Estimates, from a fitted model

Columns: ML-estimated Debye characteristic temperature [K]; ML-estimated volume per atom V₀ [Å³/atom]; ML-estimated thermal conductivity λ [W/(m K)]; ML-estimated maximum zone-centre phonon frequency [wavenumbers]
Nb2P0.25As0.75C (P63/mmc), 531 13.90 27 622
EuSb2IO9, 321 14.15 2.5 879
YAlGeRu2, 324 17.13 12 384
phosphine, 235 13.85 5.7 2844
TiRe3 (P63/mmc), 338 14.97 21 225
GaIr2 (I4/mmm), 282 14.18 11 242
In4Ca5BaP8, 300 24.7 1.7 334
NaAl0.98Ga0.02Ge, 277 21.8 2.9 334
Ba0.85K0.15Fe1.79Se3, 191 25.6 1.6 297
ZnY6Sb15, 234 26.9 9 184
KCo2O2, 312 14.73 4.7 583
V3P2 (R-3m), 534 13.17 11 471
Ca0.79Sr0.21Pd3P, 239 16.99 16 341
CoZrPN, 509 12.69 14 596
GeAu4, 141 17.19 29 162
Sb2P3Se9, 173 26.6 1.3 439
FeI3 (P21/c), 118 35.8 1.1 220
Ca0.65Sr0.35CuO2, 444 12.69 4.2 604
ZnYB, 450 16.36 23 478
Bi2W, 163 24.5 4.0 165
Ba2Y0.75Lu0.25Cu3O6.85, 391 13.42 4.8 592
Ba0.96Sr0.04F2, 283 19.69 4.7 273
Cr1.21Te1.92Se0.08, 211 24.3 1.8 240
Ga2Rh, 356 15.05 22 263